Rough figures, taken from calculations and perturbed at random

Calculations on the nearest-neighbour pair of the Be_Ga substitutional defect and a single F interstitial in wurtzite GaN with approximate HSE06 (remark: Be_Ga–F_i can rearrange into a lower defect; F_i can rearrange into a lower defect) yield a binding energy, neutral complex from neutral partners of 2.53 eV. With approximate HSE06, we obtain for nitrogen substituting for oxygen beside gallium at a zirconium site in monoclinic ZrO2 a binding energy evaluated at the conduction band's bottom of -0.81 eV. With approximate r2SCAN, we obtain for Cr interstitial in the +1 charge state in bulk 2H-WS2 (unpaired electrons: 5) a hopping barrier for long-range diffusion (within the (0 0 1) plane) of 0.03 eV. Calculations on the +3 state of Al interstitial in HfO2 (polar orthorhombic) with approximate r2SCAN (remark: 1 of the search's elastic bands or relaxations gave no result, which could hide a lower path) yield a migration barrier (along [0 0 1]) of 2.15 eV. With approximate HSE06, we obtain for C on O's site next to Zr on In's site in bixbyite In2O3 (space group Ia-3) (remark: C_O–Zr_In(+7) may not be converged; C_O(+6) may not be converged) a binding energy (positive if they attract) (Fermi level at the host's own trapped hole's level) of -2.6 eV. Calculations on a nearest-neighbor pair of a hydrogen atom at an interstitial site and a hydrogen interstitial in α-quartz SiO2 with approximate HSE06 yield a defect-pair binding energy for H_i(-1) + H_i(+1) → H_i–H_i(0) of 3.82 eV. Calculations on a nearest-neighbor pair of a germanium atom occupying an aluminum site and a Be_Al substitution in wurtzite AlN with approximate HSE06 yield a complex binding energy, Be_Al(-1) + Ge_Al(-1) → Be_Al–Ge_Al(-2) of -0.44 eV. With approximate HSE06, we obtain for a H_i interstitial beside a Ga_Cd substitution in zinc-blende CdTe a binding energy when E_F lies at the valence band's top of -0.53 eV. Calculations on In_Pt bound to a nearest-neighbour Pt vacancy in Pt (fcc) with approximate r2SCAN yield a hopping barrier for long-range diffusion (in all three dimensions) of 1.33 eV. With approximate HSE06, we obtain for vacancy-mediated Mg_Al (V_Al partner) [-4] in α-Al2O3 (remark: 1 of the search's elastic bands or relaxations gave no result, which could hide a lower path; The guest and the vacancy have formal charges of one sign, so they may repel, and be kept together only by the definition) a migration barrier (within the (0 0 1) plane) of 2.74 eV. With approximate HSE06, we obtain for a complex of the Al_Si substitutional defect and N on the Si sublattice at nearest-neighbour separation in diamond cubic Si (space group Fd-3m) a binding energy of the pair in charge state -1 of 0.74 eV. With approximate HSE06, we obtain for the N_O-Si_Hf pair in Hf0.5Zr0.5O2 in hafnia's polar orthorhombic form, with Hf and Zr in alternate (001) planes a stabilization energy of the pair in N_O(+2) + Si_Hf(0) → N_O–Si_Hf(+2) of 1.65 eV. With approximate HSE06, we obtain for the Ge_Ga-O_i complex in β-Ga2O3 a position of the +2/+1 level above the VBM of 0.48 eV. With approximate HSE06, we obtain for the As_Ga-Si_Ga pair in zinc-blende GaAs (remark: the host may rearrange around As_Ga–Si_Ga(-1); at or just beyond a band edge in HSE06) a transition level above valence band (+1/-1) of 1.6 eV. Calculations on the Cl_C-N_i pair in 4H-SiC (space group P63mc) with approximate HSE06 yield a location of ε(0/-1) above the valence band edge of 2.95 eV. With approximate HSE06, we obtain for N at an O site beside Al substituting for Y in bixbyite Y2O3 a +4/+3 level, VBM-referenced of 0.77 eV. With approximate r2SCAN, we obtain for Re hopping via vacancies in Cu (space group Fm-3m) (fcc, on Cu's site, paired with a vacancy of Cu) (remark: The lowest form has the vacancy as far from the guest as the definition allows, so they may repel, and be kept together only by the definition) a migration barrier (in all three dimensions) of 1.38 eV. With approximate HSE06, we obtain for N on the O sublattice with Si on the Sc sublattice as its nearest neighbour in cubic Sc2O3 a binding energy (positive if they attract) (Fermi level at mid-gap) of 0.71 eV. With approximate HSE06, we obtain for Ga replacing a Zn atom next to N on the O site in wurtzite ZnO (space group P63mc) a thermodynamic +1/0 level above the valence band of 0.72 eV. Calculations on Mg in place of one Si atom paired with a N vacancy in beta-Si3N4 with approximate HSE06 yield an energy of the -2/-3 transition above the valence band top of 4.89 eV. Calculations on interstitial H immediately neighbouring a vacant O site in α-quartz GeO2 (space group P3121) with approximate HSE06 (remark: v_O–H_i(+3) may not be converged) yield a reaction energy gain for v_O(+2) + H_i(+1) → v_O–H_i(+3) of -0.96 eV. Calculations on an empty Zn lattice site adjacent to the Sn_In substitutional defect in InGaZnO4 (space group P2/m) (an ordered alloy) with approximate HSE06 (remark: the host may rearrange around Sn_In–v_Zn(+1); Sn_In–v_Zn can rearrange into a lower defect) yield a transition level above valence band (+1/-1) of 0.5 eV. With approximate HSE06, we obtain for the 1NN complex of As on the C sublattice with the Sn-on-C substitution in diamond (remark: As_C–Sn_C(0) may not be converged; As_C–Sn_C(-1) may not be converged; at or just beyond a band edge in HSE06) a position of the 0/-1 level above the VBM of 5.3 eV. With approximate HSE06, we obtain for substitutional C on the B site and the C-on-B substitution side by side in zinc-blende BN a ε(+1/0) above the valence band maximum of 3.83 eV.